At the ML-r2SCAN+rVV10 level, LaAgSnO3 [P21/m, No. 11] shows a hole mass of 1.70 m_e.

According to ML-r2SCAN+rVV10, CsLuPo2 [R-3m] has a hole mass of 0.43 m_e.

According to ML-r2SCAN+rVV10, Sr2AsTe [P-6m2, No. 187] has a hole mass of 0.78 m_e.

According to ML-r²SCAN, CsAl(BH4)4 [I41/a, No. 88] has a hole mass of 8.5 m_e.

According to ML-r²SCAN, Rb2TlCuF8 [Immm, No. 71] has a hole mass of 8.8 m_e.

According to ML-r2SCAN+U, Cs4Rb6Np5Fe5O30 [P-31m, No. 162] has a hole mass of 5.8 m_e.

At the ML-r2SCAN+rVV10 level, Sr2In3PaI6 [C2/m, No. 12] shows a hole mass of 4.8 m_e.

According to ML-r²SCAN, Cr2VBO6 [Pna21, No. 33] has a hole mass of 10.6 m_e.

At the ML-r2SCAN+rVV10 level, C13H12Br2N4OS [P-1, No. 2] shows a hole mass of 8.8 m_e.

At the ML-r2SCAN+rVV10 level, K2Bi8Se13 [C2/m, No. 12] shows a hole mass of 0.88 m_e.

At the ML-r2SCAN+rVV10 level, Ba2(CN2)Cl2 [C2/m, No. 12] shows a hole mass of 5.3 m_e.

At the ML-r2SCAN+rVV10 level, Sr2SnSe3 [C2/c, No. 15] shows a hole mass of 0.71 m_e.

At the ML-r²SCAN level, Li3PbSb3Te7 [R3, No. 146] shows a hole mass of 0.43 m_e.

At the ML-HSE06 with spin-orbit coupling where it matters, averaged at 300 K, over all directions level, CuCd2GaTe4 [I-4, No. 82] (carriers: holes) shows a mean hole mass in HSE06 of 0.46 mₑ.

At the ML-r2SCAN+rVV10 level, Li2CaPuCl8 [P-1, No. 2] shows a hole mass of 5.6 m_e.

At the ML-r²SCAN level, SrRaH3F [Cmcm, No. 63] shows a hole mass of 0.82 m_e.

At the ML-r2SCAN+rVV10 level, C20H24AtNO3 [P1, No. 1] shows a hole mass of 10.2 m_e.

According to ML-r²SCAN, NiMg14ZnO16 [P4/mmm, No. 123] has a hole mass of 3.02 m_e.

At the ML-r²SCAN level, Sr3CaZn8O12 [R-3m, No. 166] shows a hole mass of 2.00 m_e.

At the ML-r²SCAN level, FrK2PtO2 [Pnnm] shows a hole mass of 11.7 m_e.

At the ML-r²SCAN level, LaVO2(SeO3)2 [P21/m] shows a hole mass of 2.98 m_e.

At the ML-r2SCAN+U level, BiTiCl4 [C2/c, No. 15] shows a hole mass of 6.1 m_e.

According to ML-r2SCAN+U, KAc3Ni2O9 [P2/c, No. 13] has a hole mass of 3.16 m_e.

At the ML-r2SCAN+U level, CoZrSbO6 [P42nm, No. 102] shows a hole mass of 2.49 m_e.

At the ML-r²SCAN level, alpha-Sb2O3 shows a hole mass of 3.7 m_e.

According to ML-r²SCAN, Li10Zn5Cd3P18F8 [R3, No. 146] has a hole mass of 0.81 m_e.

According to ML-r²SCAN, Np2Ga3B3H24 [P1] has a hole mass of 22.7 m_e.

According to ML-r2SCAN+rVV10, Na4O(SO4) [P21, No. 4] has a hole mass of 25.1 m_e.

According to ML-r2SCAN+U, LiCoO2 [I41/amd, No. 141] has a hole mass of 4.0 m_e.

According to ML-r²SCAN, Hf2Mg3Ti3Ni2O15 [P31m, No. 157] has a hole mass of 8.3 m_e.

According to ML-r²SCAN, Cs3Y2BiTe6 [P-31m, No. 162] has a hole mass of 0.92 m_e.

According to ML-r2SCAN+rVV10, CaP2 [P21/c, No. 14] has a hole mass of 0.73 m_e.